{"compound": "Li₂SnSe₃·7H₂O", "space_group": "#2", "method": "ML-r2SCAN+rVV10", "mh [m_e]": 5}
{"compound": "LiN₃·H₂O", "space_group": "#193", "system": "(112̄0) face", "method": "ML-DFT (r2SCAN)", "specific surface energy [J m-2]": 0.2}